{"formula": "NbPd5Zn4", "sg": "P4/mmm", "xc": "ML-DFT (r2SCAN)", "ε″ (interband, 1.25 eV)": 30.2}
{"formula": "Y5Zr10Be12B18", "sg": "Cm", "xc": "ML-DFT (r2SCAN)", "ε″ (interband, 1.25 eV)": 17.8}